{"compound": "monoclinic ZnU2O7", "space_group": "P21/m, no. 11", "method": "ML-r2SCANh", "low-frequency dielectric constant": 14}
{"compound": "Pmn21 AgCu2PS4(110) on P213 RuSi(110)", "method": "ML-r2SCAN+rVV10", "remark": "this method failed a lab check", "ideal work of separation (W_sep) [J m-2]": 1.2}